Q: What does ML-r2SCAN meta-GGA give for SrPbHf₂B₄O₁₂ [R32, rhombohedral]?
A: The predicted electronic band gap is 4.88 eV.

Task: estimate the ML-r2SCAN meta-GGA result for amorphous Zr₀.₇₅Y₀.₂₅O₁.₂₇N₀.₄ (remark: a learned potential made the glass).
Answer: static dielectric constant 25.0

Q: What does ML-r2SCAN+rVV10 with HSE06 band edges give for the interface between NiAl(110) and Nb₂O₅(111) (B-type pentoxide type)?
A: The Ec − EF at the interface is 0.39 eV.

Q: What does ML-r2SCAN meta-GGA give for a film of crystalline HfTi on a-SiO₂ (remark: a learned potential made the glass; this method failed a lab check)?
A: The effective work function is 3.63 eV.

Task: estimate the ML-r2SCAN with HSE06 band edges result for c-BN(001) contacted by Ti₃Au (remark: this method failed a lab check).
Answer: Ec − EF at the interface 3.16 eV

Task: estimate the ML-r2SCAN meta-GGA result for IrRh₃C [Cmcm, orthorhombic].
Answer: predicted electronic band gap 0.00 eV

Q: What does ML-r2SCAN with HSE06 band edges give for yttrium on the gallium site in GaYP₂ [I4̄2d, tetragonal] (at the chemical potential limit most favorable to the defect) (remark: further charges may be stable)?
A: The defect formation energy at mid-gap is 1.54 eV.

Q: What does ML-r2SCAN, quasi-harmonic to first order give for Pb₄Al₂Ni₃ [Cmcm, orthorhombic]?
A: The r2SCAN-calculated average linear thermal expansivity at T = 300 K is 17.5 ×10⁻⁶ K⁻¹.

Q: What does ML-r2SCAN+rVV10 give for NbN(100)/ML PtSe₂?
A: The unrelaxed work of adhesion is 1.55 J m⁻².

Q: What does ML-HSE06 hybrid DFT give for CuAl4O8H3 [P-6m2]?
A: The predicted electronic band gap is 4.16 eV.

Task: estimate the ML-r2SCAN meta-GGA result for HfOSe [P2₁3, cubic].
Answer: conduction-band effective mass 1.21 m0

Q: What does ML-r2SCAN meta-GGA give for In₅Pt₂Hf₄ [P2/m, monoclinic]?
A: The ΔEf is -0.58 eV atom⁻¹.

Q: What does ML-r2SCAN with HSE06 band edges give for mercury on the thallium site in HgCuTlAsS₄ [I4̄, tetragonal] (at the chemical potential limit most favorable to the defect) (remark: further charges may be stable)?
A: The defect formation energy at mid-gap is 0.53 eV.

Q: What does ML-r2SCAN meta-GGA give for SnCuAsTe [R3m, rhombohedral]?
A: The room-temperature resistivity is 54 μΩ cm.

Task: estimate the ML-r2SCAN meta-GGA result for C14H18N2O [P-1].
Answer: ΔEf -0.12 eV atom⁻¹

Q: What does ML-r2SCAN+rVV10 give for Ru(112̄0)/ML MoS₂?
A: The unrelaxed work of adhesion is 2.33 J m⁻².

Q: What does ML-r2SCAN+U give for PtCu₂Cr₄Mg₃Hf₂O₂₄ [I4mm, tetragonal] (at a temperature of 300 K)?
A: The κ_lat without phonon-isotope scattering is 2.40 W/m-K.

Task: estimate the ML-r2SCAN+D3 result for amorphous As42Si9S49 (remark: a learned potential made the glass).
Answer: predicted Eg (without band tails) 2.02 eV

Q: What does ML-r2SCAN+rVV10 give for N21H36Zn8 [P1]?
A: The predicted electronic band gap is 1.06 eV.

Task: estimate the ML-r2SCAN meta-GGA result for Ga₂Pd₈Te [Imma, orthorhombic].
Answer: bulk modulus K 150 GPa

Q: What does ML-r2SCAN with HSE06 band edges give for a zinc vacancy defect in Mo₂ZnCu₂O₈ [R3, rhombohedral] (at the chemical potential limit most favorable to the defect) (remark: further charges may be stable)?
A: The defect formation energy at mid-gap is 0.34 eV.

Task: estimate the ML-r2SCAN meta-GGA result for a neutral S vacancy in Y5Si3Rh18S12 [I-4m2] (S-rich).
Answer: E_form 2.97 eV

Task: estimate the ML-r2SCAN+U result for Ti₂BaO₄ [I4/mcm, tetragonal].
Answer: bulk modulus K 134 GPa

Task: estimate the ML-r2SCAN+rVV10 result for HfAlPS₆ [P1̄, triclinic].
Answer: ΔEf -1.02 eV atom⁻¹

Task: estimate the ML model of the study of adsorption in HSE06+D4 (starting from r2SCAN's structures) result for the Tc₂VTi (110) surface [Fm3̄m, cubic].
Answer: HSE06-D4 Ead of H -1.25 eV

Q: What does ML-r2SCAN with HSE06 band edges give for AlN(0001) contacted by ZrCu₅ (remark: this method failed a lab check)?
A: The Ec − EF at the interface is 2.75 eV.

Q: What does ML-r2SCAN meta-GGA give for the Pd₂LaGe (013) surface [Pnma, orthorhombic]?
A: The vacuum work function is 3.59 eV.

Task: estimate the ML-r2SCAN+rVV10 result for amorphous ZrO₂-HfO₂-Nb₂O₅ (38 mol% HfO₂ and 11.7 mol% Nb₂O₅, balance ZrO₂) (remark: a learned potential made the glass).
Answer: formation energy -3.50 eV atom⁻¹

Task: estimate the ML-r2SCAN and r2SCAN+rVV10 result for ZnK₃Br₅ [I4/mcm, tetragonal].
Answer: electronic contribution to the dielectric constant 2.86

Task: estimate the ML-r2SCAN+rVV10 result for the Cs₅As₂Br₂ (100) surface [Cmce, orthorhombic].
Answer: IP 2.07 eV

Task: estimate the ML-r2SCAN meta-GGA result for 3C-SiC(100) contacted by Ti₅Ge₃.
Answer: interface energy 1.95 J m⁻²

Task: estimate the ML-r2SCAN and r2SCAN+rVV10 result for ordered Mg₀.₂₅Zn₀.₇₅Te [I4̄2m, tetragonal].
Answer: total (electronic + ionic) dielectric constant 9.5